# Approximate values from a learned model for real and hypothetical materials

| Crystal | Space group | Case | Method | Result |
|---|---|---|---|---|
| B2SbP | F-43m | Fe on P's site | ML-r2SCAN, against HSE06's band edges | deepest defect transition level, from the nearer of the VBM and CBM 0.45 eV |
| Cu1 Rh3 Zr8 | P4/mmm | - | ML-r²SCAN | solar-weighted absorptance of an optically thick sample 39 % |
| C14H14O2S2 | C2/c | - | ML-r2SCAN shifted to the HSE06 gap | birefringence at 589 nm 0.3 |
| Al1 C2 Co3 | P6_3/mmc | - | ML-r²SCAN | spectral width of the hyperbolic regime 0.00 eV |